At the ML-DFT-r2SCAN level, a PtAl$_{2}$/BP (001) Schottky contact shows an interface energy of 1.32 J/m².
At the ML-DFT-r2SCAN level, orthorhombic sodium niobium phosphide (Na$_{7}$NbP$_{4}$) (#31) (temperature: 300) shows a mean lattice thermal conductivity with one isotope of each element at 300 K by the Boltzmann equation in r2SCAN of 0.99 W/(m K).
According to ML-DFT-r2SCAN, tetragonal intermetallic Zr$_{4}$NiGa (#97) has an estimated band gap of 0.00 eV.
At the ML-DFT-r2SCAN level, orthorhombic sodium thulium germanide (NaTmGe) (#62) shows a mean lattice thermal conductivity with one isotope of each element at 300 K by the Boltzmann equation in r2SCAN of 2.94 W/(m K).
At the ML-DFT-r2SCAN level, orthorhombic intermetallic Ga$_{3}$Pt$_{3}$Cu$_{2}$ (#47) shows a plasma frequency of 5.92 eV.
According to ML-DFT-r2SCAN, the (100) surface of Zr2Ti4Fe3O15 (P4/m) has an ionization energy of 4.31 eV.
At the ML-DFT-r2SCAN level, the (10-11) face of trigonal hafnium tantalum carbide (Hf$_{14}$Ta$_{15}$C$_{22}$) (#164) shows a work function of 3.68 eV.
At the ML-DFT-r2SCAN level, amorphous In$_{2}$O$_{3}$-SiO$_{2}$-PbO-HfO$_{2}$ (molar ratio 47.1:30.9:16.2:5.9) (remark: a learned potential made the glass) shows a static dielectric constant of 14.4.